Output of a DFT surrogate for real and hypothetical materials (not simulated directly)

1. P63/mmc CuAlO2(10-10) on C2/c CaGa4O7(100): ML-r2SCAN+rVV10 with HSE06 band edges valence-band offset (CuAlO2 minus CaGa4O7) 1.64 eV
2. cubic Ar(100)/hexagonal AlN(10-10) heterostructure: ML-r2SCAN+rVV10 with HSE06 band edges valence-band offset (Ar minus AlN) -4.56 eV
3. F-43m InSb(111)B on P63/mmc MoTe2(0001): ML-r2SCAN+rVV10 with HSE06 band edges valence-band offset (InSb minus MoTe2) 0.95 eV
4. orthorhombic RbO(001)/rhombohedral RbSmS2(0001) heterostructure: ML-r2SCAN+rVV10 with HSE06 band edges (remark: 4f levels left out) valence-band offset (RbO minus RbSmS2) 0.82 eV
5. rhombohedral KPrTe2(10-14)/rhombohedral CrGeTe3(0001) heterostructure: ML-r2SCAN+rVV10 with HSE06 band edges (remark: 4f levels left out) valence-band offset (KPrTe2 minus CrGeTe3) 0.35 eV
6. cubic Cu3VS4(100)/rutile CoF2(100) heterostructure: ML-r2SCAN+rVV10 with HSE06 band edges valence-band offset (Cu3VS4 minus CoF2) 2.19 eV
7. scheelite-type CaZnF4(112)/cubic ZnGa2O4(111) heterostructure: ML-r2SCAN+rVV10 with HSE06 band edges valence-band offset (CaZnF4 minus ZnGa2O4) -2.88 eV
8. cubic AlSb(110)/monoclinic ZrO2(110) heterostructure: ML-r2SCAN+rVV10 with HSE06 band edges valence-band offset (AlSb minus ZrO2) 3.71 eV
9. orthorhombic perovskite NaMgF3(001)/α-BiTaO4(010) heterostructure: ML-r2SCAN+rVV10 with HSE06 band edges valence-band offset (NaMgF3 minus BiTaO4) -3.81 eV
10. monoclinic Gd3BiO3(100)/monoclinic Te2O5(10-1) heterostructure: ML-r2SCAN+rVV10 with HSE06 band edges (remark: 4f levels left out) valence-band offset (Gd3BiO3 minus Te2O5) 3.33 eV
11. monoclinic SrBi2O4(100)/cubic ZnSe2(110) heterostructure: ML-r2SCAN+rVV10 with HSE06 band edges valence-band offset (SrBi2O4 minus ZnSe2) -0.96 eV
12. half-Heusler YNiSb(110)/rhombohedral Al2O3(01-12) heterostructure: ML-r2SCAN+rVV10 with HSE06 band edges valence-band offset (YNiSb minus Al2O3) 4.61 eV